Estimates for ideal, clean interfaces

Crystal, Theory, Remark, Work of separation [J m-2]
nickel arsenide (10-11) deposited on KNdTe2 (0001), surrogate r2SCAN+rVV10, this method failed a lab check: work of separation, 0.45
bismuth oxide (−101) (bismite type) with a molybdenum (110) overlayer, surrogate r2SCAN+rVV10, this method failed a lab check: a work of adhesion's change between two substrates, 2.06
titanium disilicide (010) [Cmcm] deposited on tantalum (100), surrogate r2SCAN+rVV10, -, 4.61
I4/mmm SnF4(001) on P42/nmc HgI2(001), surrogate r2SCAN+rVV10, -, 0.15
C-terminated Ti3AlC (001) (antiperovskite type) with a Pt3Sn (111) overlayer, surrogate r2SCAN+rVV10, "this method has passed no lab check, and failed one on pairs that react", 3.52
Ti5Te4 (100) deposited on titanium diboride (10-12), surrogate r2SCAN+rVV10, -, 1.7
ruthenium (0001) deposited on ZrW2 (110), surrogate r2SCAN+rVV10, -, 5.33
Cu2SnTe3 (010) deposited on RbTmO2 (10-14), surrogate r2SCAN+rVV10, this method failed a lab check: work of separation, 0.47
Hf(0001) on TiB(101) (FeB structure), surrogate r2SCAN+rVV10, "this method has passed no lab check, and failed one on pairs that react", 4.84
magnesium (10-10) deposited on LaGa2 (10-11), surrogate r2SCAN+rVV10, -, 1.5
SrHg (110) deposited on copper scandium oxide (11-22), surrogate r2SCAN+rVV10, this method failed a lab check: work of separation, 1.93
neodymium hexaboride (111) deposited on tetrapalladium sulfide (100), surrogate r2SCAN+rVV10, -, 3.14
Mo3Al2C (110) deposited on neodymium oxyselenide (0001), surrogate r2SCAN+rVV10, this method failed a lab check: work of separation, 1.57
Pnma NiGe(101) on Fd-3m ZrW2(110), surrogate r2SCAN+rVV10, -, 4.26
silver thiophosphate (100) deposited on boron arsenide (100), surrogate r2SCAN+rVV10, -, 1.32
titanium(III) oxide (01-12) deposited on titanium trialuminide (112), surrogate r2SCAN+rVV10, -, 2.22
Pnma Cr3C2(101) on P4/mmm NbRu(101), surrogate r2SCAN+rVV10, -, 4.84
TiGa3 (001) deposited on lead metaantimonate (10-12), surrogate r2SCAN+rVV10, this method failed a lab check: work of separation, 2.37
technetium (0001) deposited on La4Ti3O12 (01-12), surrogate r2SCAN+rVV10, this method failed a lab check: work of separation, 1.36
trinickel silicide (111) deposited on LaRh2 (111), surrogate r2SCAN+rVV10, -, 2.93
dicobalt boride (101) deposited on scandium monogermanide (010), surrogate r2SCAN+rVV10, -, 3.39
Nb-terminated niobium diboride (0001) (aluminium diboride type) with a palladium (001) overlayer, surrogate r2SCAN+rVV10, "this method has passed no lab check, and failed one on pairs that react", 5.79
ScRh3 (100) deposited on lutetium monosulfide (100), surrogate r2SCAN+rVV10, -, 3.45
niobium carbide (110) (rock salt type) with a Cu3Au (111) overlayer, surrogate r2SCAN+rVV10, "this method has passed no lab check, and failed one on pairs that react", 3.34
aluminum nitride (11−20) (wurtzite type) with a strontium (111) overlayer, surrogate r2SCAN+rVV10, this method failed its lab check, 1.39
Y3Ge4 (001) deposited on vanadium nitride (100), surrogate r2SCAN+rVV10, -, 1.49
AuSn (0001) deposited on LaZn (110), surrogate r2SCAN+rVV10, -, 2.64
scandium monotelluride (10-11) deposited on zirconium digermanide (010), surrogate r2SCAN+rVV10, -, 1.99
zinc (10-10) deposited on lutetium orthovanadate (100), surrogate r2SCAN+rVV10, this method failed a lab check: work of separation, 0.51
YbPd (111) deposited on iridium monosilicide (010), surrogate r2SCAN+rVV10, -, 3.26
titanium diantimonide (112) deposited on titanium trialuminide (101), surrogate r2SCAN+rVV10, -, 2.35
titanium aluminide (101) deposited on tetragonal barium titanate (110), surrogate r2SCAN+rVV10, this method failed a lab check: work of separation, 2.07